Estimates, from a fitted model

# ML-estimated volume per atom [Å³]; ML-estimated bulk modulus B [GPa]; ML-estimated melting point [K]
CsNa₃Se₂: 30, 21.8, 1134
Pr₃Ge₁₃Zn₄: 20, 76, 952
NaV₂Si₂I₃O₁₇: 13.9, 38.9, 848
Hg₂PCl: 25, 33.0, 625
Rb₃Ga₁₅Se₁₇: 27, 27.0, 1160
PrAl3Ba2O8: 15.3, 95, 2010
BH₄C₆SN₂F₃: 11.5, 11.0, 495
K₃BiMo₄O₁₅: 15.9, 37.9, 1074